Estimated by a model fitted to DFT

- cubic diamond (carbon), Cu at an interstitial site adjacent to H at an interstitial site: ML-estimated HSE06 hybrid DFT binding energy (positive if they attract) (between neutral defects) 2.52 eV
- monoclinic gallium oxide, As substituting for Ga adjacent to Sr substituting for Ga: ML-predicted HSE06 hybrid DFT binding energy (positive if they attract) (As_Ga(0) + Sr_Ga(-1) → As_Ga–Sr_Ga(-1)) 0.25 eV
- silicon-I, substitutional Ag atom adjacent to N at an interstitial site: ML-estimated HSE06 hybrid DFT binding energy (positive if they attract) (Ag_Si(-1) + N_i(0) → Ag_Si–N_i(-1)) 1.47 eV
- HfZrO4 in Pc, Ca on Zr's site next to In on Zr's site, an ordered alloy: ML-estimated HSE06 hybrid DFT binding energy (positive if they attract) (Ca_Zr(-2) + In_Zr(-1) → Ca_Zr–In_Zr(-3)) -0.26 eV
- wurtzite gallium nitride in P6_3mc, hexagonal, Mn substituting for Ga adjacent to Cr at an interstitial site: ML-predicted HSE06 hybrid DFT binding energy (positive if they attract) (Mn_Ga(0) + Cr_i(+2) → Mn_Ga–Cr_i(+2)) 1.38 eV
- IGZO in P2/m, monoclinic, Ta substituting for Ga adjacent to an In vacancy, long-range-ordered alloy: surrogate HSE06 hybrid DFT binding energy (positive if they attract) (between neutral defects) 4.88 eV
- alpha-germanium, Be at an interstitial site adjacent to F at an interstitial site: estimated HSE06 hybrid DFT binding energy (positive if they attract) (Be_i(+2) + F_i(-1) → Be_i–F_i(+1)) 1.07 eV
- α-alumina in R-3c, rhombohedral, B substituting for Al adjacent to Cd substituting for Al: estimated HSE06 hybrid DFT binding energy (positive if they attract) (B_Al(+1) + Cd_Al(+1) → B_Al–Cd_Al(+2)) 0.45 eV
- monoclinic hafnium oxide, I substituting for O adjacent to Fe at an interstitial site: ML-HSE06 hybrid DFT binding energy (positive if they attract) (I_O(+2) + Fe_i(+3) → I_O–Fe_i(+5)) -0.63 eV
- hexagonal germanium dioxide, Ti substituting for Ge adjacent to Ti substituting for Ge: ML-predicted HSE06 hybrid DFT binding energy (positive if they attract) (Ti_Ge(0) + Ti_Ge(0) → Ti_Ge–Ti_Ge(0)) 0.04 eV
- wurtzite AlN in P63mc, Se on N's site next to interstitial Be: ML-predicted HSE06 hybrid DFT binding energy (positive if they attract) (between neutral defects) 0.61 eV
- 4H-silicon carbide, Mg substituting for Si adjacent to Cl at an interstitial site: ML-HSE06 hybrid DFT binding energy (positive if they attract) (Fermi level at the conduction band's bottom) 0.4 eV
- 2H-MoS2 in P63/mmc, I on S's site next to Li on Mo's site: estimated HSE06 hybrid DFT binding energy (positive if they attract) (between neutral defects) 2.46 eV
- zinc-blende GaAs in F-43m, Mn on Ga's site next to interstitial O: ML-HSE06 hybrid DFT binding energy (positive if they attract) (Mn_Ga(-1) + O_i(0) → Mn_Ga–O_i(-1)) 0.21 eV
- monoclinic ZrO2 in P21/c, Ag on Zr's site next to C on O's site: estimated HSE06 hybrid DFT binding energy (positive if they attract) (Ag_Zr(-3) + C_O(+3) → Ag_Zr–C_O(0)) 3.22 eV
- cuprous oxide in Pn-3m, cubic, Mg substituting for Cu adjacent to Ti substituting for Cu: ML-HSE06 hybrid DFT binding energy (positive if they attract) (Fermi level at mid-gap) -0.26 eV